Within ML-HSE06 hybrid DFT, SrAl2Si3O4N4 (space group Cmc21) is found to have a high-frequency dielectric constant ε∞ of 3.13.
Within ML-r²SCAN+rVV10, orthorhombic MgTi2O5(001) deposited on hexagonal AgCoO2(0001) (remark: this method failed a lab check) is found to have a work of separation W_sep of 1.20 J m-2.
An O antisite on the Zn site in Zn10Te7SO2 (space group P-43m) was studied in ML-DD-RSH-CAM (remark: further charges may be stable), where its ε(+/0) − Ev equals 0.42 eV.
The (110) surface of Tl2CdGeS4 (space group Pmn21) was studied in ML-r²SCAN+rVV10, where its surface energy equals 0.27 J m-2.
amorphous Ta0.5Ga0.22Ge0.15Ba0.13O2.01 was studied in ML-r²SCAN+rVV10 (remark: a learned potential made the glass), where its ΔE_form equals -2.71 eV atom⁻¹.
the 1T-TaSe2–SnSe2 monolayer interface was studied in ML-r²SCAN+rVV10 with HSE06 band edges (remark: this method failed a lab check), where its n-type SBH equals 0.21 eV.
amorphous SiMgOxNy (Si:Mg = 81:19, O:N = 42:58) was studied in ML-r²SCAN with HSE06's shift (remark: a learned potential made the glass; this method failed a lab check), where its estimated Eg (Tauc) equals 5.02 eV.
Within ML-r2SCAN meta-GGA, Al and Ge on each other's sites in Al5Ge3 (space group I4/mcm) (charge: 0) is found to have a close anti-site pair energy of 0.38 eV.
Within ML-r2SCAN meta-GGA, a neutral Sc vacancy in ScNi3S4 (space group Pm-3n) (Sc-rich chemical potentials) is found to have a formation energy of 4.59 eV.
The (110) surface plane of Ba2Cu3VS6 (space group C2/c) (from the bulk band edges) was studied in ML-HSE06 hybrid DFT, where its IP equals 5.12 eV.
The (110) surface plane of Fe8Zn (space group I4/mmm) was studied in ML-r2SCAN meta-GGA, where its surface energy equals 2.24 J m-2.
Within ML-r²SCAN+rVV10, the (20-1) surface of Al2As5 (space group C2/m) (from the bulk band edges) is found to have an IP of 4.91 eV.
The (012) surface of CaAl2ZnIn2Te8 (space group Pca21) was studied in ML-r²SCAN+rVV10, where its IP equals 5.43 eV.
Within ML-r²SCAN+rVV10, Na2H3IO6 (space group R3) is found to have a conduction-band effective mass of 0.71 m0.
Within ML-r2SCAN meta-GGA, Ca3Nb on amorphous HfO2 (remark: a learned potential made the glass; this method failed a lab check) is found to have an effective workfunction Φ_eff of 3.24 eV.
Within ML-r²SCAN+rVV10, amorphous Si0.5Ti0.24Mg0.18B0.08O1.78 (remark: a learned potential made the glass) is found to have a density ρ of 2.73 g/cm³.
Within ML-r2SCAN meta-GGA, NiCo2Se4 (space group C2/m) is found to have a K0 of 88 GPa.
A neutral Ni vacancy in Ni3Mg4 (space group R-3) (Ni-rich chemical potentials) was studied in ML-r2SCAN meta-GGA, where its formation energy equals 0.54 eV.
LiTlZnSe2 (space group C2/m) was studied in ML-r2SCAN meta-GGA, where its conduction-band effective mass equals 0.35 m0.
LiYBr4 (space group P2/m) was studied in ML-r²SCAN+rVV10, where its conduction-band effective mass equals 0.95 m0.
Within ML-r2SCAN meta-GGA, AlZrSbO6 (space group P-31c) (remark: without LO-TO splitting) is found to have a highest phonon wavenumber at q = 0 (without LO–TO splitting) of 771 1/cm.
Sr2Mg3CdSb4 (space group P2/c) was studied in ML-r²SCAN+rVV10, where its conduction-band effective mass equals 0.38 m0.
Fm-3m ThO2(111) on Fm-3m TiN(100) was studied in ML-r²SCAN+rVV10 (remark: this method failed a lab check), where its work of separation W_sep equals 1.17 J m-2.
Within ML-r²SCAN with HSE06's shift, amorphous Ga0.14As0.31Te0.14Se0.41 (remark: a learned potential made the glass; this method failed a lab check) is found to have an estimated Eg (Tauc) of 1.15 eV.